# Neural-network predictions for known or invented materials (not calculations)

crystal	space group	functional	bulk over shear modulus
Sc2BaSi2	C2/m	ML-DFT (r2SCAN)	1.57